Estimates, from a fitted model

Each compound, then its ML-estimated formation enthalpy [eV atom⁻¹]
Ho2UO6 = -3.77
U5Sb3 = -0.52
cubic SnNp (Fm-3m) = -0.42
Ba2UMnCrO9 = -2.91
U2GeH4O10 = -2.24
U2.34Ti0.66O6 = -3.61
Li6Ac2Nb2O11 = -2.90
CsUO3 = -3.16
BaThSe3 = -2.14
K2Mg8Sn3Po3 = -0.53
Np3Al = -0.20
Np2Bi3 = -0.52
ThAu3 = -0.63
Cs2NaThCl6 = -2.45
calcium monouranate = -3.44
PaF5 = -3.88
Cs2KPuCl6 = -2.38
AmH3 = -0.55
CaO3Pu (Pnma) = -3.47
ThNaF5 = -4.02
tetragonal Np2Ge (I4/mmm) = -0.37
Ac2S3 = -2.52
plutonium disulfide = -1.86
UZn2Sn2N6 = -0.43
Lu3Th3Ga18Fe18Pt4 = -0.42
strontium plutonate = -3.45
tetragonal U2Si (I4/mmm) = -0.28
BaLi2ThSiGe = -0.56
U2Sb = -0.36